Machine-learning estimates, not calculations

CuAu(101)/PbO(001) / estimated r2SCAN+rVV10 (remark: this method failed a lab check: a work of adhesion's change between two substrates) / work of interfacial separation per unit area: 0.77 J/m^2
tetragonal Si3Ge(112) [diamond structure (110)]/rhombohedral RbIO3(11-20) interface / estimated r2SCAN+rVV10 / interface separation energy: 1.3 J/m^2
cubic Ir(100)/trigonal ZrTe2(0001) interface / estimated r2SCAN+rVV10 / interface separation energy: 1.75 J/m^2
tetragonal TiGa3(001)/orthorhombic ScGe2(001) interface / estimated r2SCAN+rVV10 / interface separation energy: 2.67 J/m^2
rhombohedral B(10-11)/tetragonal PbTiO3(100) interface / estimated r2SCAN+rVV10 / interface separation energy: 2.36 J/m^2
I41/a CaWO4(112) on R-3m SrZrN2(10-14) / estimated r2SCAN+rVV10 / interface separation energy: 0.93 J/m^2
orthorhombic TiGe2(111)/SnSe(111) (Cmcm) interface / estimated r2SCAN+rVV10 (remark: this method failed a lab check: work of separation) / interface separation energy: 0.76 J/m^2
B3 BeTe(110)/tetragonal Bi2O2Se(112) interface / estimated r2SCAN+rVV10 / interface separation energy: 0.56 J/m^2
MgCu2-type YPt2(110)/orthorhombic CdP2(100) interface / estimated r2SCAN+rVV10 (remark: this method failed a lab check: work of separation) / interface separation energy: 2.05 J/m^2
β-DyH2(111)/hexagonal YCu5(10-10) interface / estimated r2SCAN+rVV10 / interface separation energy: 1.98 J/m^2
cubic CaTe(100)/cubic MnO(100) interface / estimated r2SCAN+rVV10 / interface separation energy: 0.59 J/m^2
orthorhombic IrGe(001)/tetragonal SrGa4(103) interface / estimated r2SCAN+rVV10 / interface separation energy: 2.13 J/m^2
tetragonal AlInAs2(100) [zincblende (110)]/hexagonal InN(11-20) interface / estimated r2SCAN+rVV10 / interface separation energy: 1.59 J/m^2
Ir(001)/W2C(111) / estimated r2SCAN+rVV10 (remark: this method has passed no lab check, and failed one on pairs that react) / work of interfacial separation per unit area: 4.82 J/m^2
hexagonal PdTe(10-10)/rhombohedral Bi4Se3(0001) interface / estimated r2SCAN+rVV10 / interface separation energy: 0.41 J/m^2
tetragonal Pt2Si(112)/MgCu2-type HfMo2(100) interface / estimated r2SCAN+rVV10 / interface separation energy: 4.53 J/m^2